Values estimated by a neural network for possibly hypothetical materials

Crystal	Functional	Remark	Electron barrier height [eV]
amorphous Ge0.6Al0.4O1.8 on GaAs	ML-r2SCAN with hybrid band edges	a learned potential made the glass; this method failed a lab check	1.21